Rough figures, taken from calculations and perturbed at random

Compound, Space group, Case, Theory, Acceptor level (0/1-) below Ec [eV]
4H-SiC, P63mc, Al on Si's site next to Ge on Si's site, approximate hybrid DFT (HSE06), 3